Machine-learning estimates, not calculations

bixbyite In2O3, substitutional N impurity at the O site complexed with a substitutional Ti impurity at the In site (NO–TiIn) by ML-predicted HSE06 => association energy ((N_O-Ti_In)••••• from N_O•••• + Ti_In•, energy cost of separating the pair) -1.03 eV
bixbyite Sc2O3, substitutional Cd impurity at the Sc site complexed with a substitutional Sr impurity at the Sc site (CdSc–SrSc) by estimated HSE06 => association energy ((Cd_Sc-Sr_Sc)′′ from Cd_Sc′ + Sr_Sc′, energy cost of separating the pair) -0.14 eV
InGaZnO4 (P2/m), substitutional La impurity at the In site complexed with a substitutional Sn impurity at the Ga site (LaIn–SnGa), an ordered alloy by ML-predicted HSE06 => association energy (neutral pair from neutral constituents, energy cost of separating the pair) 0.02 eV
zinc blende Si0.5Ge0.5, substitutional vanadium impurity at the Si site complexed with a substitutional Zr impurity at the Si site, an ordered alloy by ML-HSE06 => association energy (EF at midgap, energy cost of separating the pair) 0.13 eV
ordered Hf0.5Zr0.5O2 (Pc), substitutional Ca impurity at the Zr site complexed with a substitutional Y impurity at the Zr site (CaZr–YZr), an ordered alloy by surrogate HSE06 => association energy ((Ca_Zr-Y_Zr)• from Ca_Zr× + Y_Zr•, energy cost of separating the pair) 0.78 eV
baddeleyite (ZrO2), substitutional Sn impurity at the Zr site complexed with a substitutional Sr impurity at the Zr site (SnZr–SrZr) by ML-HSE06 => association energy (neutral pair from neutral constituents, energy cost of separating the pair) 0.52 eV
α-quartz SiO2, substitutional Zn impurity at the Si site complexed with F at an interstitial site (Zn_Si–F_i) by surrogate HSE06 => association energy (neutral pair from neutral constituents, energy cost of separating the pair) 1.4 eV
diamond cubic Si (Fd-3m), substitutional Ag impurity complexed with Na at an interstitial site (Ag_Si–Na_i) by ML-estimated HSE06 => association energy ((Ag_Si-Na_i)• from Ag_Si× + Na_i•, energy cost of separating the pair) 0.37 eV
4H-SiC, substitutional Ag impurity at the C site complexed with a substitutional vanadium impurity at the Si site by ML-HSE06 => association energy (EF at midgap, energy cost of separating the pair) 1.79 eV
wurtzite GaN (P63mc), Te on N's site next to interstitial Cl by ML-estimated HSE06 => association energy ((Te_N-Cl_i)• from Te_N• + Cl_i×, energy cost of separating the pair) 0.22 eV
ZB GaAs, substitutional Al impurity at the Ga site complexed with a substitutional N impurity at the As site (AlGa–NAs) by ML-predicted HSE06 => association energy ((Al_Ga-N_As)× from Al_Ga× + N_As×, energy cost of separating the pair) 0.27 eV
w-AlN, substitutional Ti impurity at the Al site complexed with H at an interstitial site (Ti_Al–H_i) by ML-estimated HSE06 => association energy ((Ti_Al-H_i)•• from Ti_Al• + H_i•, energy cost of separating the pair) -0.44 eV
2H-WSe2, Co at an interstitial site complexed with O at an interstitial site (Co_i–O_i) by surrogate HSE06 => association energy (EF at the VBM, energy cost of separating the pair) 0.24 eV
rutile GeO2 (P42/mnm), substitutional Mg impurity at the Ge site complexed with a substitutional P impurity at the O site (MgGe–PO) by ML-estimated HSE06 => association energy (EF at the VBM, energy cost of separating the pair) 4.84 eV
β-Ga2O3 (C2/m), Sc on Ga's site next to Ta on Ga's site by surrogate HSE06 => association energy ((Sc_Ga-Ta_Ga)• from Sc_Ga× + Ta_Ga•, energy cost of separating the pair) 0.12 eV
α-Al2O3 (R-3c), Be on Al's site next to Zr on Al's site by ML-predicted HSE06 => association energy ((Be_Al-Zr_Al)′ from Be_Al′ + Zr_Al×, energy cost of separating the pair) 0.37 eV
HfO2 (Pca21), Lu on Hf's site next to a vacancy of Hf by surrogate HSE06 => association energy (Fermi level at the host's own trapped hole's level, energy cost of separating the pair) 0.69 eV
zinc blende InP, substitutional Mn impurity at the In site complexed with a substitutional O impurity at the P site (MnIn–OP) by ML-HSE06 => association energy (neutral pair from neutral constituents, energy cost of separating the pair) 1.44 eV
zinc blende AlAs, substitutional Re impurity at the Al site complexed with a substitutional Sr impurity at the Al site (ReAl–SrAl) by estimated HSE06 => association energy ((Re_Al-Sr_Al)′ from Re_Al× + Sr_Al′, energy cost of separating the pair) 0.18 eV
BN (F-43m), substitutional Sc impurity at the B site complexed with a B vacancy (ScB–VB) by ML-HSE06 => association energy ((Sc_B-V_B)× from Sc_B× + V_B×, energy cost of separating the pair) 1.26 eV
bromellite (BeO), substitutional B impurity at the Be site complexed with a substitutional N impurity at the O site (BBe–NO) by ML-HSE06 => association energy ((B_Be-N_O)• from B_Be• + N_O×, energy cost of separating the pair) 0.57 eV
cubic Y2O3 (Ia-3), substitutional Cd impurity at the Y site complexed with a substitutional Zr impurity at the Y site (CdY–ZrY) by ML-HSE06 => association energy ((Cd_Y-Zr_Y)•• from Cd_Y• + Zr_Y•, energy cost of separating the pair) 0.05 eV
hafnon (HfSiO4), substitutional Zn impurity at the Hf site complexed with a Hf vacancy (ZnHf–VHf) by estimated HSE06 => association energy ((Zn_Hf-V_Hf)× from Zn_Hf× + V_Hf×, energy cost of separating the pair) 1.32 eV
sinoite (Si2N2O), substitutional Se impurity at the O site complexed with a N vacancy (SeO–VN) by ML-HSE06 => association energy ((Se_O-V_N)•• from Se_O• + V_N•, energy cost of separating the pair) 0.32 eV